Estimated by a model fitted to DFT

We ran ML-r²SCAN+rVV10 on Imma BaAg2(011) on Pnma K2SO4(100) (remark: this method failed a lab check: work of separation) and found that its separation work is 0.7 J m⁻².
When a CsCl-type TiTc(110)/delafossite PtCoO2(01-12) junction is calculated with ML-r²SCAN+rVV10, the separation work is 3.8 J m⁻².
When a hexagonal Hf5Ge3(10-10)/orthorhombic strontium pyrotantalate (010) junction is calculated with ML-r²SCAN+rVV10 (remark: this method failed a lab check: work of separation), the separation work is 2.1 J m⁻².
We ran ML-r²SCAN+rVV10 on P63/mmc Ti(0001) on R-3m La2GeI2(0001) (remark: this method failed a lab check: work of separation) and found that its separation work is 0.7 J m⁻².